Estimated by a model fitted to DFT

Compound; Theory; Remark; Work of separation [J/m²]
antifluorite Ir2P(100) deposited on tetragonal ZnGeAs2(100); surrogate r²SCAN+rVV10; this method failed a lab check: work of separation; 3.4
tetragonal BaS3(001) deposited on tetragonal AgYTe2(001); surrogate r²SCAN+rVV10; -; 0.9
hexagonal WN(0001) deposited on Cu3Au-type NbIr3(100); surrogate r²SCAN+rVV10; -; 6.5
cubic ZrIr3(110) deposited on tetragonal AgIn5Se8(001); surrogate r²SCAN+rVV10; this method failed a lab check: work of separation; 2.5
half-Heusler ThNiSn(110) deposited on double perovskite Ca3WO6(10-1); surrogate r²SCAN+rVV10; -; 1.6
F-43m LiZnN(110) on Pbam Pb3O4(100); surrogate r²SCAN+rVV10; -; 1.4
face-centered cubic Al(100) deposited on orthorhombic PdSi(111); surrogate r²SCAN+rVV10; -; 2.5
Fd-3m LaNi2(100) on I4/mcm Mo5Ge3(100); surrogate r²SCAN+rVV10; -; 2.6